Neural-network predictions for possibly hypothetical materials (not first-principles results)

Crystal & Symmetry & System & Method & Remark & Result \\
\hline
Br7 Ca2 Cs2 K1(100) & I4/mmm & - & ML-DFT-r2SCAN & - & surface energy γ 0.18 J/m² \\
amorphous Ta₂O₅–Al₂O₃–SiO₂ (40.2 mol% Ta₂O₅, 23.8 mol% Al₂O₃, 36.1 mol% SiO₂) & - & - & ML-DFT-r2SCAN & a learned potential made the glass & predicted Eg including tail states 3.73 eV \\
amorphous Ta₂O₅–PbO–GeO₂–TiO₂ (68.1 mol% Ta₂O₅, 11.8 mol% PbO, 11.8 mol% GeO₂, 8.4 mol% TiO₂) & - & - & ML-DFT-r2SCAN & a learned potential made the glass & static k value 18.7 \\
Ag1 Al1 S4 Zn2 & I4̄2m & - & ML-r2SCAN, quasi-harmonic to first order & - & r2SCAN-calculated average linear thermal expansivity at T = 300 K 7.1 ppm/K \\
Ba1 Hf1 O8 Sb2 & Cmm2 & - & ML-DD-r2SCANH with spin-orbit coupling & - & predicted band gap Eg 5.19 eV \\
Ca1 Ir1 Zn2(100) & Cmcm & - & ML-DFT-r2SCAN & - & workfunction 3.57 eV \\
Fm-3m RbF(100) on I-42d MgGeAs2(001) & - & - & ML-r2SCAN+rVV10 with HSE06 band edges & - & VBO (RbF − MgGeAs₂) -3.36 eV \\
Mg3 O6 Te1 & R3̄ & interstitial Mg (Mgᵢ) & ML-DD-RSH-CAM & further charges may be stable & charge-state transition level (1+/0) referenced to the VBM 5.85 eV \\